A fitted model's guesses (not first-principles results).

ML-r2SCAN+rVV10 run on Ni(111)–1L α-In₂Se₃ (tetrahedral In down) interface finished: unrelaxed W_sep = 1.3 J/m²
ML-r2SCAN+U run on Li₂FeV(As₂O₇)₂ in #1 finished: predicted Eg = 1.4 eV
ML-r2SCAN with HSE06 band edges run on CuZn on Si(111) (remark: this method failed a lab check) finished: n-SBH = 0.6 eV
ML-r2SCAN+rVV10 run on C₉H₇I₂Mo in #2 finished: ΔEf = 0.0 eV atom⁻¹
ML-r2SCAN+rVV10 run on WO(P₂O₇) in #149 finished: modulus of rigidity = 39 GPa
ML-r²SCAN run on amorphous Bi58P42 oxide (remark: a learned potential made the glass) finished: ε(0) = 18
ML-r²SCAN run on Ca3TiAs2Se8 in R3m finished: hole effective mass mh* = 0.9 m₀
ML-r²SCAN run on Sc₂SbS in #166 finished: bulk resistivity at room temperature = 34 μΩ cm
ML-r2SCAN+U and HSE06 run on Li₂TiCoCuAgF₁₂ in #25 finished: static εr = 9
ML-r2SCAN+rVV10 run on SiSrBOxNy glass (Si:Sr:B = 59:32:9, O:N = 46:54) (remark: a learned potential made the glass) finished: mass density = 3.4 g/cm3
ML-r2SCAN+rVV10 with HSE06 band edges run on Ni(001) on Ta3N5(110) (pseudobrookite structure) finished: n-SBH = 0.5 eV
ML-r²SCAN run on copper in #141, Co in dilute solid solution finished: enthalpy of solution from the pure element = 0.5 eV